According to ML-r2SCAN with hybrid band edges, a-Dy0.7Si0.3O1.65 on top of 4H-SiC (remark: a learned potential made the glass; this method failed a lab check; 4f levels left out) has a conduction band offset (Dy0.7Si0.3O1.65 relative to 4H-SiC) of 1.00 eV. According to ML-r2SCAN with hybrid band edges, a-Nd0.6Zr0.4O1.7 on top of In2AsP (remark: a learned potential made the glass; this method failed a lab check; 4f levels left out) has a conduction band offset (Nd0.6Zr0.4O1.7 relative to In2AsP) of 2.80 eV.